Surrogate-model predictions.

[ML-r2SCAN+rVV10 with HSE06 band edges] Cmcm Zr3AlN(001) on 4H SiC(11-20) (remark: this method failed a lab check): ΦBp = 1.70 eV